{"compound": "amorphous 43Al2O3–32Y2O3–25Nb2O5 (mol%)", "method": "ML-r²SCAN+rVV10", "remark": "a learned potential made the glass", "formation energy [eV/atom]": -3.35}
{"compound": "MgHfZrOxNy glass (Mg:Hf:Zr = 49:32:19, O:N = 93:7)", "method": "ML-r²SCAN+rVV10", "remark": "a learned potential made the glass", "formation energy [eV/atom]": -3.22}
{"compound": "Ga24In18Se8Te50 glass", "method": "ML-r²SCAN+rVV10", "remark": "a learned potential made the glass", "formation energy [eV/atom]": -0.34}
{"compound": "amorphous Co74B10Si12Al4", "method": "ML-r²SCAN", "remark": "a learned potential made the glass", "formation energy [eV/atom]": -0.05}
{"compound": "amorphous Fe69Co24B7", "method": "ML-r²SCAN", "remark": "a learned potential made the glass", "formation energy [eV/atom]": 0.07}
{"compound": "W0.77Sn0.23O2.77 glass", "method": "ML-r²SCAN+rVV10", "remark": "a learned potential made the glass", "formation energy [eV/atom]": -2.13}
{"compound": "Si0.65Y0.21Sr0.14O1.755 glass", "method": "ML-r²SCAN+rVV10", "remark": "a learned potential made the glass", "formation energy [eV/atom]": -3.23}
{"compound": "glassy B23Cu49Hf16Zr12", "method": "ML-r²SCAN", "remark": "a learned potential made the glass", "formation energy [eV/atom]": -0.17}
{"compound": "GeSiOxNy glass (Ge:Si = 85:15, O:N = 92:8)", "method": "ML-r²SCAN+rVV10", "remark": "a learned potential made the glass", "formation energy [eV/atom]": -1.77}
{"compound": "Hf16S50Se34 glass", "method": "ML-r²SCAN+rVV10", "remark": "a learned potential made the glass", "formation energy [eV/atom]": -0.51}
{"compound": "Si0.62Al0.25Na0.13O1.68 glass", "method": "ML-r²SCAN+rVV10", "remark": "a learned potential made the glass", "formation energy [eV/atom]": -2.98}
{"compound": "As12Se59Zn29 glass", "method": "ML-r²SCAN+rVV10", "remark": "a learned potential made the glass", "formation energy [eV/atom]": -0.38}
{"compound": "Zn0.72Ga0.18Sn0.1O1.19 glass", "method": "ML-r²SCAN+rVV10", "remark": "a learned potential made the glass", "formation energy [eV/atom]": -1.67}
{"compound": "amorphous Zn68Si13Sn10Ag9 oxide", "method": "ML-r²SCAN+rVV10", "remark": "a learned potential made the glass", "formation energy [eV/atom]": -1.77}
{"compound": "Hf0.93Bi0.07O1.965 glass", "method": "ML-r²SCAN+rVV10", "remark": "a learned potential made the glass", "formation energy [eV/atom]": -3.61}
{"compound": "Sn0.71Sr0.16Ga0.1Zn0.03O1.76 glass", "method": "ML-r²SCAN+rVV10", "remark": "a learned potential made the glass", "formation energy [eV/atom]": -1.95}
{"compound": "LaYOxNy glass (La:Y = 79:21, O:N = 77:23)", "method": "ML-r²SCAN+rVV10", "remark": "a learned potential made the glass", "formation energy [eV/atom]": -3.08}
{"compound": "amorphous Ta54Ti20Ba15Nb11 oxide", "method": "ML-r²SCAN+rVV10", "remark": "a learned potential made the glass", "formation energy [eV/atom]": -3.14}
{"compound": "glassy B26Co51Fe13Nb10", "method": "ML-r²SCAN", "remark": "a learned potential made the glass", "formation energy [eV/atom]": -0.06}
{"compound": "B26Si63Ta11 glass", "method": "ML-r²SCAN", "remark": "a learned potential made the glass", "formation energy [eV/atom]": 0.21}
{"compound": "HfZrOxNy glass (Hf:Zr = 87:13, O:N = 85:15)", "method": "ML-r²SCAN+rVV10", "remark": "a learned potential made the glass", "formation energy [eV/atom]": -3.41}
{"compound": "amorphous Hf53La47 oxynitride with 10% N", "method": "ML-r²SCAN+rVV10", "remark": "a learned potential made the glass", "formation energy [eV/atom]": -3.53}
{"compound": "N0.8Nb0.2 glass", "method": "ML-r²SCAN", "remark": "a learned potential made the glass", "formation energy [eV/atom]": -0.57}
{"compound": "Si0.55B0.21Al0.18Mg0.06O1.745 glass", "method": "ML-r²SCAN+rVV10", "remark": "a learned potential made the glass", "formation energy [eV/atom]": -2.91}
{"compound": "HfLaOxNy glass (Hf:La = 84:16, O:N = 62:38)", "method": "ML-r²SCAN+rVV10", "remark": "a learned potential made the glass", "formation energy [eV/atom]": -2.95}
{"compound": "amorphous Si65C26N9 at 2.613 g/cm³", "method": "ML-r²SCAN+rVV10", "remark": "a learned potential made the glass", "formation energy [eV/atom]": 0.05}
{"compound": "amorphous Sb37Ta14Sn30Se19", "method": "ML-r²SCAN+rVV10", "remark": "a learned potential made the glass", "formation energy [eV/atom]": -0.06}
{"compound": "In0.56Ge0.3Ga0.14O1.65 glass", "method": "ML-r²SCAN+rVV10", "remark": "a learned potential made the glass", "formation energy [eV/atom]": -1.80}
{"compound": "amorphous Fe50B23Co27", "method": "ML-r²SCAN", "remark": "a learned potential made the glass", "formation energy [eV/atom]": 0.00}
{"compound": "glassy Ni59W22Zr19", "method": "ML-r²SCAN", "remark": "a learned potential made the glass", "formation energy [eV/atom]": -0.06}
{"compound": "HfLaPbOxNy glass (Hf:La:Pb = 73:17:10, O:N = 85:15)", "method": "ML-r²SCAN+rVV10", "remark": "a learned potential made the glass", "formation energy [eV/atom]": -3.26}
{"compound": "Al0.49Ba0.27La0.24O1.365 glass", "method": "ML-r²SCAN+rVV10", "remark": "a learned potential made the glass", "formation energy [eV/atom]": -3.35}